A fitted model's guesses for real and hypothetical materials

crystal, symmetry, system, method, isotopically pure κph [W/(m K)]
VGa₃O₇, P1, 300 K, ML-r2SCAN, 3.6